Neural-network predictions for materials that may not exist (not calculations):

compound & symmetry & theory & vibrational free energy (298 K) [meV/atom] \\
\hline
ordered Ga$_{1.5}$Al$_{1.5}$O$_{4}$ & R3m & ML-r2SCAN & 57 \\
Mo5 Si1 Sn2 & I4/mcm & ML-r2SCAN & -11 \\
Ge2 Nb1 Ti3 & Amm2 & ML-r2SCAN & -1 \\
Rb2MgZn2Se4 & C2/m & ML-r2SCAN+rVV10 & -48 \\
ordered LaBr$_{1.5}$Cl$_{1.5}$ & P6$_{3}$/mmc & ML-r2SCAN+rVV10 & -46 \\
Al3 As1 Cs4 N1 S6 & P2 & ML-r2SCAN+rVV10 & -20 \\
Rh3 Se2 & R32 & ML-r2SCAN & -17 \\
Al1 Co2 Si2 & I4/mmm & ML-r2SCAN & 25 \\
As1 Bi1 La2 Zn1 & Cmc2$_{1}$ & ML-r2SCAN+rVV10 & -55 \\
Ce1 Cl1 Co4 H2 O8 & Cc & ML-r2SCAN+U & 69 \\
O5 P1 Sb1 & P2$_{1}$2$_{1}$2$_{1}$ & ML-r2SCAN & 73 \\
Mn3 O12 Sr1 V3 & Imma & ML-r2SCAN+U & 43 \\
Ag12 Ca1 F24 Li6 Zn2 & Ibam & ML-r2SCAN & -8 \\
Ca2MgAsP & Cmc21 & ML-r2SCAN+rVV10 & -8 \\
C$_{4}$H$_{14}$F$_{5}$N$_{2}$Sc & Ibam & ML-r2SCAN+rVV10 & 191 \\
Ga1 Mn7 Mo21 Se43 Y2 & P6$_{3}$22 & ML-r2SCAN & -21 \\